ML-r2SCAN+rVV10 predicts that I41/amd Sn(100) on Fm-3m Cu(111), fit 3 (remark: this method failed a lab check) has a work per unit area to separate the interface into two free surfaces of 2.02 J/m².